crystal, space group, system, functional, remark, result
CuGe3Te3S, Pmmm, -, ML-r2SCAN, -, Drude plasma frequency 3.99 eV
Ca₈Sc₄Re₃MoO₂₄, "C2/m, No. 12", -, ML-r2SCAN, -, predicted E_g 0.00 eV
two-layer Cr₃Te₄, -, -, ML-r2SCAN+rVV10, this method failed a lab check, work of separation W_sep 0.390 J/m²
Tl₂UPuS₄, "R3̄m, No. 166", -, ML-HSE06, -, predicted E_g 0.96 eV
amorphous Zn68Sn27La5 oxide, -, -, ML-r2SCAN+rVV10, a learned potential made the glass, formation energy relative to the pure elements -1.75 eV/atom
(111̄) Ca₂GeAs₂ surface, "P2₁/c, No. 14", -, ML-r2SCAN, -, ionization potential (IP) 3.80 eV
"HfZrO₄(001) (P1̄) [baddeleyite (001)] deposited on MgTi₂O₅(110) (Cmcm), coincidence cell 2", -, -, ML-r2SCAN+rVV10 with HSE06 band edges, -, hole barrier from the film into the substrate 0.12 eV
Ni₃P(110) (I4̄) on RbLaO₂(0001) (R3̄m), -, -, ML-r2SCAN+rVV10 with HSE06 band edges, this method failed a lab check, n-type Schottky barrier 4.16 eV
MoCrNiIr, Pmmm, "neutral Mo vacancy, Mo-rich", ML-r2SCAN, -, defect formation energy 2.38 eV
glassy As₄₄Se₃₅Sb₂₁, -, -, ML-HSE06, a learned potential made the glass, predicted bandgap energy with band tails omitted 1.69 eV
Ga₆TcTe₃Cl₂F₁₄, "P1̄, No. 2", -, ML-r2SCAN, -, electron effective mass 8.2 mₑ
"junction between Zn₀.₉₃₇₅Cd₀.₀₆₂₅Se₀.₆₂₅Te₀.₃₇₅ and In₀.₃₇₅Al₀.₆₂₅As, coherently strained to (001)-oriented AlP₀.₆₂₅Sb₀.₃₇₅", -, -, ML-HSE06+SOC, this method failed a lab check, electron barrier from the first layer into the second layer 0.09 eV
glassy Se₄₂Ge₃₀W₂₈, -, -, ML-r2SCAN+rVV10, a learned potential made the glass, modulus of elasticity in tension 53 GPa
TlNaSiF₆, "P312, No. 149", -, ML-r2SCAN, -, effective mass of holes 1.92 mₑ
MgSnGe₃O₉, "R3̄, No. 148", -, ML-r2SCAN, -, B_0 210 GPa
CsLi17Mo18O36, P-3m1, -, ML-HSE06, -, predicted E_g 2.20 eV
"junction between GaSb and Zn₀.₁₈₇₅Mg₀.₈₁₂₅Se, coherently strained to (001)-oriented AlSb", -, -, ML-HSE06+SOC, this method failed a lab check, electron barrier from the first layer into the second layer 0.22 eV
Cd(0001)/1L MoSSe (S side down), -, -, ML-r2SCAN+rVV10 with HSE06 band edges, this method failed a lab check, n-type Schottky barrier 0.17 eV
I4/mmm WSi2(101) on P2/c InTaO4(010), -, -, ML-r2SCAN+rVV10, this method failed a lab check, W_sep 1.56 J/m²
Na₂MgGe₂S₆, "Cc, No. 9", -, ML-r2SCAN, -, electron effective mass 1.01 mₑ
CeFeIn₁₂Se₂₁, "P1, No. 1", -, ML-r2SCAN+rVV10, -, shear modulus 12.2 GPa
"junction between β-Al₁.₅Ga₀.₅O₃ and β-AlGaO₃, coherently strained to (001)-oriented β-Al₀.₂₅In₀.₂₅Ga₁.₅O₃", -, -, an ML model of a dielectric-dependent hybrid+SOC, this method failed a lab check, electron barrier from the first layer into the second layer -0.37 eV
CuMgP₄O₁₂, "C2/c, No. 15", -, ML-r2SCAN, -, B_0 65 GPa
"largely disordered LuPt on a-HfO₂, interfacial oxygen 2 nm⁻²", -, -, ML-r2SCAN, a learned potential made the glass; this method failed a lab check, WF_eff 3.56 eV